Estimated by a model fitted to DFT

crystal	method	remark	result
P21/c XeF3(11-1) on P3121 BeF2(10-11)	ML-estimated r²SCAN+rVV10	-	work of interfacial separation 0.57 J/m^2
orthorhombic Ba₂ZnAs₂ (010)/trigonal MgBr₂ (0001) interface	ML-estimated r²SCAN+rVV10	-	work of interfacial separation 0.34 J/m^2
anti-ThCr2Si2-type Gd₂BiO₂ (001)/tetragonal LaCuOSe (102) interface	ML-estimated r²SCAN+rVV10	this method failed a lab check: work of separation	work of interfacial separation 1.64 J/m^2
K (110) on a Mg-terminated MgB₂ (0001) substrate	ML-estimated r²SCAN+rVV10	this method has passed no lab check, and failed one on pairs that react	work of separation (WoS) 0.57 J/m^2
tetragonal TiAl (110)/tetragonal SrGa₄ (101) interface	ML-estimated r²SCAN+rVV10	-	work of interfacial separation 2.32 J/m^2
tetragonal NbP (101)/CsCl-type TmTl (110) interface	ML-estimated r²SCAN+rVV10	-	work of interfacial separation 2.75 J/m^2
Cmcm YSi(001) on P4/mmm CuAu(001)	ML-estimated r²SCAN+rVV10	-	work of interfacial separation 2.92 J/m^2
hexagonal Ti₅Si₃ (10-10)/pyrochlore Ca₂Ta₂O₇ (110) interface	ML-estimated r²SCAN+rVV10	this method failed a lab check: work of separation	work of interfacial separation 1.75 J/m^2
fcc Pt (110)/hexagonal WSe₂ (0001) interface	ML-estimated r²SCAN+rVV10	this method failed a lab check: work of separation	work of interfacial separation 1.49 J/m^2
fcc Ac (111)/trigonal IrGe₄ (0001) interface	ML-estimated r²SCAN+rVV10	-	work of interfacial separation 2.57 J/m^2
hexagonal InGaO₃ (10-12)/cubic PbTe (100) interface	ML-estimated r²SCAN+rVV10	-	work of interfacial separation 0.67 J/m^2
orthorhombic LaRh (111)/hexagonal WS₂ (0001) interface	ML-estimated r²SCAN+rVV10	this method failed a lab check: work of separation	work of interfacial separation 0.9 J/m^2
cubic LaSn₃ (110)/NiAs-type RhTe (10-10) interface	ML-estimated r²SCAN+rVV10	-	work of interfacial separation 1.4 J/m^2
I4/mcm Zr2Si(101) on P-3m1 PtSe2(0001)	ML-estimated r²SCAN+rVV10	-	work of interfacial separation 1.93 J/m^2
R-3m CaCN2(01-12) on Fm-3m CdF2(110)	ML-estimated r²SCAN+rVV10	-	work of interfacial separation 1.5 J/m^2
Fdd2 PtF4(010) on R-3m Ba2PCl(0001)	ML-estimated r²SCAN+rVV10	-	work of interfacial separation 2.04 J/m^2
tetragonal TaO₂ (110)/δ-ZnCl₂ (100) interface	ML-estimated r²SCAN+rVV10	this method failed a lab check: work of separation	work of interfacial separation 1.06 J/m^2
B2 TiTc (111)/γ′-Cu₃Al (100) interface	ML-estimated r²SCAN+rVV10	-	work of interfacial separation 3.52 J/m^2
P63/m Nb3Se4(11-20) on Pm-3n Mo3Ga(100)	ML-estimated r²SCAN+rVV10	-	work of interfacial separation 2.09 J/m^2
cubic LaCd (111)/fcc Pd (111) interface	ML-estimated r²SCAN+rVV10	-	work of interfacial separation 3.69 J/m^2
tetragonal MnGa (001)/tetragonal Zr₃Si (100) interface	ML-estimated r²SCAN+rVV10	-	work of interfacial separation 3.51 J/m^2
Fd-3m LiZn(110) on P-3m1 Zr5Te6(11-20)	ML-estimated r²SCAN+rVV10	-	work of interfacial separation 1.47 J/m^2
P63mc ZnO(11-20) on Cmc21 K2Se3(010)	ML-estimated r²SCAN+rVV10	-	work of interfacial separation 0.82 J/m^2
Ga (010) on a C-terminated WC (0001) substrate	ML-estimated r²SCAN+rVV10	this method has passed no lab check, and failed one on pairs that react	work of separation (WoS) 3.62 J/m^2